Estimated by a model fitted to DFT

{"compound": "HfSiO4", "space_group": "I41/amd", "system": "Ti_Si-Mn_i pair", "method": "ML-predicted HSE06", "fixed-charge binding energy (q = +3) [eV]": 0.45}
{"compound": "hexagonal La2O3", "space_group": "P-3m1", "system": "Fe on La's site next to Hf on La's site", "method": "ML-predicted HSE06", "pair binding energy at total charge -2 [eV]": 0.66}
{"compound": "diamond", "system": "N at a C site paired with interstitial N", "method": "estimated HSE06", "binding energy when E_F lies at mid-gap [eV]": 3.45}
{"compound": "zinc-blende GaP", "space_group": "F-43m", "system": "interstitial Fe next to interstitial vanadium (V, which isn't a vacancy)", "method": "ML-HSE06", "complex binding energy for Fe(i)^{+1} + vanadium(i)^{+2} → (Fe(i)–vanadium(i))^{+3} (isolated defects minus complex) [eV]": -0.34}
{"compound": "polar orthorhombic HfO2", "space_group": "Pca21", "system": "complex of a single Ni interstitial and a single N atom replacing O at nearest-neighbour separation", "method": "ML-predicted HSE06", "binding energy (positive if they attract) (N_O(-1) + Ni_i(+1) → N_O–Ni_i(0)) [eV]": 0.69}
{"compound": "zinc-blende BAs", "system": "carbon atom at an interstitial site beside a Cl_As substitution", "method": "ML-predicted HSE06", "binding energy (positive if they attract) (Fermi level at the valence band's top) [eV]": 0.59}
{"compound": "2H-AlN", "system": "Ge on Al's site next to K on Al's site", "method": "surrogate HSE06", "energy gain upon Ge_Al(+1) + K_Al(0) → Ge_Al–K_Al(+1) [eV]": 0.44}
{"compound": "zinc-blende CdTe", "system": "single F atom replacing Te and Al on the Cd sublattice on neighbouring sites", "method": "ML-HSE06", "association energy for Al_Cd(+1) + F_Te(+1) → Al_Cd–F_Te(+2) [eV]": -0.05}
{"compound": "α-Al2O3", "system": "nearest-neighbour configuration of Be occupying one Al site and a single N atom replacing O", "method": "estimated HSE06", "binding energy (positive if they attract) (between neutral defects) [eV]": 1.26}
{"compound": "beta-Ga2O3", "space_group": "C2/m", "system": "Te_O substitutional defect as a nearest neighbour of Ti at a site normally held by Ga", "method": "ML-predicted HSE06", "binding energy (positive if they attract) (Te_O(+2) + Ti_Ga(+1) → Te_O–Ti_Ga(+3)) [eV]": -0.57}
{"compound": "3C-SiC", "system": "Sc_Si-V_C complex", "method": "estimated HSE06", "binding energy for E_F pinned at the conduction band's bottom [eV]": 2.33}
{"compound": "HfZrO4", "space_group": "Pc", "system": "substitutional Ca on the Zr site and Hf occupying one O site side by side, an ordered alloy", "method": "estimated HSE06", "pair binding energy at total charge -2 [eV]": 0.47}
{"compound": "wurtzite GaN", "system": "hafnium in place of one gallium atom next to a F_i interstitial", "method": "estimated HSE06", "complex binding energy, Hf_Ga(+1) + F_i(-1) → Hf_Ga–F_i(0) [eV]": 1.03}
{"compound": "cubic ZnSe", "system": "Li on Zn's site next to Zr on Zn's site", "method": "ML-predicted HSE06", "pair binding energy at total charge -1 [eV]": 0.1}
{"compound": "alpha-quartz SiO2", "space_group": "P3221", "system": "single Ag atom replacing Si adjacent to a single O vacancy", "method": "estimated HSE06", "binding energy (positive if they attract) (between neutral defects) [eV]": 5.7}
{"compound": "anatase (TiO2)", "system": "complex of one Sb atom in place of a host Ti atom and Y occupying one Ti site at nearest-neighbour separation", "method": "estimated HSE06", "binding energy (Fermi level at the conduction band's bottom) [eV]": 0.06}